compound  symmetry  functional  gap to the next-higher conduction band [eV]
B24SbAs23  P31m  ML-r²SCAN+rVV10  0.11
Ga3Ag3Te4Se2  I-42d  ML-r²SCAN+rVV10  1.00
BiB3Se6  P1, no. 1  ML-r2SCAN  0.61
C5H6SiSe2  P21/c  ML-r²SCAN+rVV10  0.02
Ra(SbF6)F  P-1  ML-r2SCAN  1.46
Ag2Ga2Te3S  C2, no. 5  ML-r²SCAN+rVV10  1.16
LaNb3O9  Pnma  ML-r2SCAN  0.02
RbBi3O4Br2  Amm2, no. 38  ML-r2SCAN  0.62
CsLiCd2P2  P-3m1, no. 164  ML-r²SCAN+rVV10  0.49
NaCaTa2O6F  Imma, no. 74  ML-r2SCAN  0.06
TlInAsNO6  Cmcm, no. 63  ML-r2SCAN  0.11
RbLiNiO2  C2/m, no. 12  ML-r²SCAN+rVV10  0.18
Rb4AuBrCl2  I4/mmm, no. 139  ML-r²SCAN+rVV10  0.61
S9H6O4Mg  P21/c, no. 14  ML-r²SCAN+rVV10  0.00
C7H13NO8  P21, no. 4  ML-r²SCAN+rVV10  0.01
C11H9F2Sb3O  P-1  ML-r²SCAN+rVV10  0.14
RbKPdF4  Pmmm, no. 47  ML-r²SCAN+rVV10  2.85
Si6H15V3O7  P21  ML-r²SCAN+rVV10  0.02
Mg5As3CF5  P1, no. 1  ML-r2SCAN  0.76
K6Li3GaSb4  P42/nmc, no. 137  ML-r²SCAN+rVV10  0.13
Rb2(AsF6)Br  C2/m  ML-r2SCAN  2.30
NaSr2AcTe4  P2/m, no. 10  ML-r²SCAN+rVV10  1.04
C28H24Ca2Tc6O12  P-1  ML-r²SCAN+rVV10  0.04
Rb2NaInP2  Ibam  ML-r²SCAN+rVV10  0.47